| Formula | Functional | Remark | Interfacial work of separation [J m-2] |
|---|---|---|---|
| Cu(111) on Mo2N(001) (anti-anatase structure) | ML-r2SCAN+rVV10 | this method failed a lab check | 3.0 |